Estimates, from a fitted model

Columns: ML-estimated enthalpy of formation [eV/atom]; ML-estimated volume per atom [Å³]
N₁₁H₉ | 0.15 9.46
MnTa | -0.17 14.25
Ba₃Zn₂O₅ | -2.50 17.09
Eu₂Mg | -0.15 38.9
tetragonal BeSeO₄ (space group I4̄, No. 82) | -1.55 12.48
BrCl | -0.12 30.6
BaSi₂Ni₂O₇ | -2.58 12.14
TiIr₅ | -0.47 14.31
Ce₀.₉₅La₀.₀₅Sb | -1.30 33.2
Be₂B₅IO₉ | -2.60 11.38
TiMo | -0.12 16.05
CoPt₂ | -0.09 13.87
monoclinic Sm₀.₃Y₁.₇Si₂O₇ (space group C2/m, No. 12) | -3.59 12.92
HoAl7O12 | -3.54 9.37
CrS3O6 | -1.44 14.83
Ta₂Pt₃ | -0.67 15.96
Mg₂IN | -1.02 18.47
Na2NiF6 | -2.27 12.32
V₄Tl | 0.05 15.08
CsHf | 0.18 47.4
AgCeF4 | -3.36 14.86
Cs3WN3 | -0.53 25.7
Ni₃Te₄ | -0.25 20.5
Ba2CaSeS6 | -1.58 25.9
ZrAg₂Te₂Cl₁₄ | -1.00 27.6
Cr₂Re | 0.01 12.79
O₆Cl₆ | -0.15 21.2
P2S3 (space group P21/c) | -0.25 23.0
SrEuGe | -0.74 32.4
Ge₄Sb₂S₇ | -0.37 24.3
PbBr₄ | -0.56 36.1
EuSCl | -2.35 23.4